Machine-learning estimates, not calculations

ML-estimated r2SCAN+rVV10 run on rhombohedral Bi(01-12)/cubic ScB12(100) interface finished: ideal work of separation = 1.28 J m-2